{"compound": "MgSe/Al0.8125Ga0.1875Sb on GaSb(001)", "method": "ML-HSE06 with spin–orbit coupling", "remark": "this method failed a lab check", "barrier height for electrons going from MgSe to Al₀.₈₁₂₅Ga₀.₁₈₇₅Sb [eV]": 0.29}
{"compound": "In₀.₃₁₂₅Ga₀.₆₈₇₅As₀.₂₅Sb₀.₇₅/InₓGa₁₋ₓAs (x = 0.5625) interface, strained to InP (001)", "method": "ML-HSE06 with spin–orbit coupling", "remark": "this method failed a lab check", "barrier height for electrons going from In₀.₃₁₂₅Ga₀.₆₈₇₅As₀.₂₅Sb₀.₇₅ to In₀.₅₆₂₅Ga₀.₄₃₇₅As [eV]": -0.52}
{"compound": "AlAs0.5Sb0.5/ZnS0.5625Te0.4375 on GaAs(001)", "method": "ML-HSE06 with spin–orbit coupling", "remark": "this method failed a lab check", "barrier height for electrons going from AlAs₀.₅Sb₀.₅ to ZnS₀.₅₆₂₅Te₀.₄₃₇₅ [eV]": 0.22}
{"compound": "InₓGa₁₋ₓP (x = 0.25)/Al₀.₂₅Ga₀.₇₅As₀.₅₆₂₅Sb₀.₄₃₇₅ interface, strained to GaP (001)", "method": "ML-HSE06 with spin–orbit coupling", "remark": "this method failed a lab check", "barrier height for electrons going from In₀.₂₅Ga₀.₇₅P to Al₀.₂₅Ga₀.₇₅As₀.₅₆₂₅Sb₀.₄₃₇₅ [eV]": -0.22}
{"compound": "In₀.₁₈₇₅Al₀.₁₈₇₅Ga₀.₆₂₅N/AlₓGa₁₋ₓN (x = 0.375) interface, strained to GaN (0001)", "method": "ML-HSE06 with spin–orbit coupling", "remark": "this method failed a lab check", "barrier height for electrons going from In₀.₁₈₇₅Al₀.₁₈₇₅Ga₀.₆₂₅N to Al₀.₃₇₅Ga₀.₆₂₅N [eV]": 0.74}
{"compound": "In0.625Al0.0625Ga0.3125P/AlAs on InP(001)", "method": "ML-HSE06 with spin–orbit coupling", "remark": "this method failed a lab check", "barrier height for electrons going from In₀.₆₂₅Al₀.₀₆₂₅Ga₀.₃₁₂₅P to AlAs [eV]": 0.17}
{"compound": "Al0.6875Ga0.3125As/InSb on Si0.5Ge0.5(110)", "method": "ML-HSE06 with spin–orbit coupling", "remark": "this method failed a lab check", "barrier height for electrons going from Al₀.₆₈₇₅Ga₀.₃₁₂₅As to InSb [eV]": -0.67}
{"compound": "In₀.₀₆₂₅Al₀.₉₃₇₅As₀.₈₁₂₅P₀.₁₈₇₅/In₀.₇₅Ga₀.₂₅P₀.₆₂₅Sb₀.₃₇₅ interface, strained to InP (001)", "method": "ML-HSE06 with spin–orbit coupling", "remark": "this method failed a lab check", "barrier height for electrons going from In₀.₀₆₂₅Al₀.₉₃₇₅As₀.₈₁₂₅P₀.₁₈₇₅ to In₀.₇₅Ga₀.₂₅P₀.₆₂₅Sb₀.₃₇₅ [eV]": -0.20}
{"compound": "InP/In0.9375Al0.0625As0.875P0.125 on InP(001)", "method": "ML-HSE06 with spin–orbit coupling", "remark": "this method failed a lab check", "barrier height for electrons going from InP to In₀.₉₃₇₅Al₀.₀₆₂₅As₀.₈₇₅P₀.₁₂₅ [eV]": -0.33}
{"compound": "InP/In0.625Al0.25Ga0.125P on InP(001)", "method": "ML-HSE06 with spin–orbit coupling", "remark": "this method failed a lab check", "barrier height for electrons going from InP to In₀.₆₂₅Al₀.₂₅Ga₀.₁₂₅P [eV]": 0.35}
{"compound": "In₀.₅₆₂₅Al₀.₁₂₅Ga₀.₃₁₂₅P/InAs interface, strained to GaAs (001)", "method": "ML-HSE06 with spin–orbit coupling", "remark": "this method failed a lab check", "barrier height for electrons going from In₀.₅₆₂₅Al₀.₁₂₅Ga₀.₃₁₂₅P to InAs [eV]": -0.80}
{"compound": "Si0.0625Ge0.9375/ZnSe on InP(001)", "method": "ML-HSE06 with spin–orbit coupling", "remark": "this method failed a lab check", "barrier height for electrons going from Si₀.₀₆₂₅Ge₀.₉₃₇₅ to ZnSe [eV]": 0.34}
{"compound": "Al₀.₀₆₂₅Ga₀.₉₃₇₅As₀.₇₅P₀.₂₅/Ge interface, strained to AlP (110)", "method": "ML-HSE06 with spin–orbit coupling", "remark": "this method failed a lab check", "barrier height for electrons going from Al₀.₀₆₂₅Ga₀.₉₃₇₅As₀.₇₅P₀.₂₅ to Ge [eV]": -0.32}
{"compound": "GaAs/GaP₁₋ₓSbₓ (x = 0.3125) interface, strained to GaSb (001)", "method": "ML-HSE06 with spin–orbit coupling", "remark": "this method failed a lab check", "barrier height for electrons going from GaAs to GaP₀.₆₈₇₅Sb₀.₃₁₂₅ [eV]": 0.33}
{"compound": "Al₀.₃₁₂₅Ga₀.₆₈₇₅As₀.₆₂₅P₀.₃₇₅/ZnSe₁₋ₓTeₓ (x = 0.6875) interface, strained to InP (001)", "method": "ML-HSE06 with spin–orbit coupling", "remark": "this method failed a lab check", "barrier height for electrons going from Al₀.₃₁₂₅Ga₀.₆₈₇₅As₀.₆₂₅P₀.₃₇₅ to ZnSe₀.₃₁₂₅Te₀.₆₈₇₅ [eV]": 0.35}
{"compound": "InₓGa₁₋ₓSb (x = 0.625)/In₀.₀₆₂₅Al₀.₉₃₇₅As₀.₀₆₂₅Sb₀.₉₃₇₅ interface, strained to GaSb (001)", "method": "ML-HSE06 with spin–orbit coupling", "remark": "this method failed a lab check", "barrier height for electrons going from In₀.₆₂₅Ga₀.₃₇₅Sb to In₀.₀₆₂₅Al₀.₉₃₇₅As₀.₀₆₂₅Sb₀.₉₃₇₅ [eV]": 0.63}
{"compound": "GaAs₁₋ₓSbₓ (x = 0.5)/InₓAl₁₋ₓP (x = 0.625) interface, strained to InP (001)", "method": "ML-HSE06 with spin–orbit coupling", "remark": "this method failed a lab check", "barrier height for electrons going from GaAs₀.₅Sb₀.₅ to In₀.₆₂₅Al₀.₃₇₅P [eV]": 0.31}
{"compound": "Si₁₋ₓGeₓ (x = 0.90625)/AlₓGa₁₋ₓP (x = 0.125) interface, strained to Si₀.₅₉₃₇₅Ge₀.₄₀₆₂₅ (001)", "method": "ML-HSE06 with spin–orbit coupling", "remark": "this method failed a lab check", "barrier height for electrons going from Si₀.₀₉₃₇₅Ge₀.₉₀₆₂₅ to Al₀.₁₂₅Ga₀.₈₇₅P [eV]": -0.10}
{"compound": "GaAs₁₋ₓSbₓ (x = 0.875)/In₀.₂₅Al₀.₇₅P₀.₁₈₇₅Sb₀.₈₁₂₅ interface, strained to MgS₀.₅Te₀.₅ (110)", "method": "ML-HSE06 with spin–orbit coupling", "remark": "this method failed a lab check", "barrier height for electrons going from GaAs₀.₁₂₅Sb₀.₈₇₅ to In₀.₂₅Al₀.₇₅P₀.₁₈₇₅Sb₀.₈₁₂₅ [eV]": 0.34}
{"compound": "InP/CdₓMg₁₋ₓS (x = 0.5) interface, strained to InP (001)", "method": "ML-HSE06 with spin–orbit coupling", "remark": "this method failed a lab check", "barrier height for electrons going from InP to Cd₀.₅Mg₀.₅S [eV]": 0.32}
{"compound": "In₀.₅Al₀.₄₃₇₅Ga₀.₀₆₂₅As/AlAs₁₋ₓSbₓ (x = 0.5625) interface, strained to InP (001)", "method": "ML-HSE06 with spin–orbit coupling", "remark": "this method failed a lab check", "barrier height for electrons going from In₀.₅Al₀.₄₃₇₅Ga₀.₀₆₂₅As to AlAs₀.₄₃₇₅Sb₀.₅₆₂₅ [eV]": 0.49}
{"compound": "Si0.0625Ge0.9375/Ge0.96875Sn0.03125 on Ge(001)", "method": "ML-HSE06 with spin–orbit coupling", "remark": "this method failed a lab check", "barrier height for electrons going from Si₀.₀₆₂₅Ge₀.₉₃₇₅ to Ge₀.₉₆₈₇₅Sn₀.₀₃₁₂₅ [eV]": -0.05}
{"compound": "InAs0.5625P0.4375/InP on In0.3125Al0.6875As(001)", "method": "ML-HSE06 with spin–orbit coupling", "remark": "this method failed a lab check", "barrier height for electrons going from InAs₀.₅₆₂₅P₀.₄₃₇₅ to InP [eV]": 0.26}
{"compound": "AlₓGa₁₋ₓAs (x = 0.0625)/GaP₁₋ₓSbₓ (x = 0.4375) interface, strained to GaAs (001)", "method": "ML-HSE06 with spin–orbit coupling", "remark": "this method failed a lab check", "barrier height for electrons going from Al₀.₀₆₂₅Ga₀.₉₃₇₅As to GaP₀.₅₆₂₅Sb₀.₄₃₇₅ [eV]": 0.32}
{"compound": "In₀.₅Al₀.₀₆₂₅Ga₀.₄₃₇₅As/In₀.₆₂₅Al₀.₁₈₇₅Ga₀.₁₈₇₅As₀.₈₇₅Sb₀.₁₂₅ interface, strained to GaSb (001)", "method": "ML-HSE06 with spin–orbit coupling", "remark": "this method failed a lab check", "barrier height for electrons going from In₀.₅Al₀.₀₆₂₅Ga₀.₄₃₇₅As to In₀.₆₂₅Al₀.₁₈₇₅Ga₀.₁₈₇₅As₀.₈₇₅Sb₀.₁₂₅ [eV]": 0.11}
{"compound": "InₓGa₁₋ₓAs (x = 0.4375)/InAs₀.₅P₀.₂₅Sb₀.₂₅ interface, strained to InP (110)", "method": "ML-HSE06 with spin–orbit coupling", "remark": "this method failed a lab check", "barrier height for electrons going from In₀.₄₃₇₅Ga₀.₅₆₂₅As to InAs₀.₅P₀.₂₅Sb₀.₂₅ [eV]": 0.11}
{"compound": "Al₀.₀₆₂₅Ga₀.₉₃₇₅As₀.₁₈₇₅Sb₀.₈₁₂₅/In₀.₃₇₅Al₀.₅₆₂₅Ga₀.₀₆₂₅P interface, strained to GaAs (001)", "method": "ML-HSE06 with spin–orbit coupling", "remark": "this method failed a lab check", "barrier height for electrons going from Al₀.₀₆₂₅Ga₀.₉₃₇₅As₀.₁₈₇₅Sb₀.₈₁₂₅ to In₀.₃₇₅Al₀.₅₆₂₅Ga₀.₀₆₂₅P [eV]": -0.12}
{"compound": "Si₁₋ₓGeₓ (x = 0.96875)/ZnS₁₋ₓTeₓ (x = 0.25) interface, strained to Al₀.₉₃₇₅Ga₀.₀₆₂₅As (001)", "method": "ML-HSE06 with spin–orbit coupling", "remark": "this method failed a lab check", "barrier height for electrons going from Si₀.₀₃₁₂₅Ge₀.₉₆₈₇₅ to ZnS₀.₇₅Te₀.₂₅ [eV]": 0.12}
{"compound": "InₓGa₁₋ₓAs (x = 0.8125)/ZnTe interface, strained to Al₀.₈₁₂₅Ga₀.₁₈₇₅Sb (001)", "method": "ML-HSE06 with spin–orbit coupling", "remark": "this method failed a lab check", "barrier height for electrons going from In₀.₈₁₂₅Ga₀.₁₈₇₅As to ZnTe [eV]": 1.55}
{"compound": "In₀.₃₁₂₅Ga₀.₆₈₇₅As₀.₇₅Sb₀.₂₅/ZnₓMg₁₋ₓTe (x = 0.5) interface, strained to GaAs (001)", "method": "ML-HSE06 with spin–orbit coupling", "remark": "this method failed a lab check", "barrier height for electrons going from In₀.₃₁₂₅Ga₀.₆₈₇₅As₀.₇₅Sb₀.₂₅ to Zn₀.₅Mg₀.₅Te [eV]": 0.65}
{"compound": "In0.5Ga0.5P0.875Sb0.125/Zn0.125Cd0.875S0.25Se0.75 on Zn0.25Mg0.75Se(110)", "method": "ML-HSE06 with spin–orbit coupling", "remark": "this method failed a lab check", "barrier height for electrons going from In₀.₅Ga₀.₅P₀.₈₇₅Sb₀.₁₂₅ to Zn₀.₁₂₅Cd₀.₈₇₅S₀.₂₅Se₀.₇₅ [eV]": -0.26}
{"compound": "AlₓGa₁₋ₓSb (x = 0.0625)/In₀.₁₈₇₅Al₀.₈₁₂₅As₀.₁₂₅Sb₀.₈₇₅ interface, strained to GaAs₀.₀₆₂₅Sb₀.₉₃₇₅ (001)", "method": "ML-HSE06 with spin–orbit coupling", "remark": "this method failed a lab check", "barrier height for electrons going from Al₀.₀₆₂₅Ga₀.₉₃₇₅Sb to In₀.₁₈₇₅Al₀.₈₁₂₅As₀.₁₂₅Sb₀.₈₇₅ [eV]": 0.36}